Surrogate-model predictions for materials that may not exist.

Within ML-r2SCAN, Lu₂Bi₄O₉ in I4/m, no. 87 is found to have an E of 81 GPa.

SbTe4PSe4 in P41 was studied in ML-r2SCAN, where its E equals 18 GPa.

TiAsTe in Immm, no. 71 was studied in ML-r2SCAN, where its E equals 151 GPa.

Within ML-r2SCAN, Nb2Si4Sb8Pt2W3 in Pmm2 is found to have an E of 222 GPa.

Within ML-r²SCAN+rVV10, LiBaC₃As in I4/mmm, no. 139 is found to have an E of 94 GPa.

MgAgScSn in Pmmm, no. 47 was studied in ML-r2SCAN, where its E equals 94 GPa.

Within ML-r2SCAN, Cu2ErFeO4 in P-3m1 is found to have an E of 114 GPa.

Se₃Co₂SiV in Fd-3m, no. 227 was studied in ML-PBEsol, where its E equals 146 GPa.